Neural-network predictions for real and hypothetical materials (not calculations):

When AgO8Y2Zr in C2/m, #12 is calculated with ML-r2SCAN meta-GGA, the bulk modulus is 148 GPa.

When PtSe4W in Cm, #8 is calculated with ML-r2SCAN+rVV10 (remark: without LO-TO splitting), the top zone-centre optical mode is 294 cm-1.